Values estimated by a neural network for known or invented materials (not first-principles results)

When the ZrMo2/AlN (10-10) metal-semiconductor junction is calculated with ML-r2SCAN with HSE06 band edges (remark: this method failed a lab check), the n-type Schottky barrier height is 2.57 eV.

We ran ML-r2SCAN+U on a (10-10)-oriented surface of nickel(II) telluride (NiTe) (P63/mmc) and found that its surface energy is 0.47 J m⁻².